Estimates, from a fitted model

For each compound: ML-estimated Debye temperature [kelvin]; ML-estimated T_m [K]
YLaW: 178, 1499
samarium cadmium cobalt oxide Sm2CdCoO6: 360, 1665
chromium trihydride (CrH3): 653, 768
Lu0.66MnSc0.34Si: 368, 1746
dysprosium nickel germanide DyNi2Ge2: 323, 1683
C2CoNd: 457, 1913
SrSn3: 196, 940
VReGe: 373, 1861
europium disilicate (Eu2Si2O7): 429, 1901
yttrium manganese arsenide Y4Mn2As5: 299, 1857
ZrPFe: 468, 2079
CaAsI: 204, 1163
intermetallic Cr2Ga: 530, 1546
nickel molybdenum oxide Ni4Mo5O17 (P-1): 436, 1489
intermetallic MnNiYb: 243, 1194
C2HO: 300, 465